ML estimates for materials that may not exist (not simulated directly):

crystal  method  remark  work per unit area to separate the interface without relaxation [J m-2]
crystalline WZn/a-HfO2 stack  ML-r2SCAN  a learned potential made the glass  2.3
crystalline IrHfC2/a-HfO2 stack, with 2 interfacial O atoms per nm²  ML-r2SCAN  a learned potential made the glass  3.4
crystalline Ru3Pt/a-SiO2 stack  ML-r2SCAN  a learned potential made the glass  0.6
largely disordered Y3Mo/a-SiO2 stack  ML-r2SCAN  a learned potential made the glass  3.8
MoRu/a-ZrO2 stack  ML-r2SCAN  a learned potential made the glass  2.7
crystalline RuW on amorphous Al2O3  ML-r2SCAN  a learned potential made the glass  2.4
crystalline HfMoC2/a-HfO2 stack, with 2 interfacial O atoms per nm²  ML-r2SCAN  a learned potential made the glass  3.7
crystalline TaWN2/a-HfO2 stack  ML-r2SCAN  a learned potential made the glass  1.4
crystalline V3Mo on amorphous Al2O3  ML-r2SCAN  a learned potential made the glass  3.3
La3Pd/a-ZrO2 stack  ML-r2SCAN  a learned potential made the glass  3.8
largely disordered Ta3Ni/a-ZrO2 stack, with 2 interfacial O atoms per nm²  ML-r2SCAN  a learned potential made the glass  3.9
crystalline Ir3Ni/a-Al2O3 stack, with 2 interfacial O atoms per nm²  ML-r2SCAN  a learned potential made the glass  1.4
Ta3Zr on amorphous ZrO2  ML-r2SCAN  a learned potential made the glass  3.8
MgNi/a-ZrO2 stack  ML-r2SCAN  a learned potential made the glass  2.1
crystalline Ir3W/a-ZrO2 stack  ML-r2SCAN  a learned potential made the glass  2.5
largely disordered Zr3Zn/a-Al2O3 stack  ML-r2SCAN  a learned potential made the glass  3.6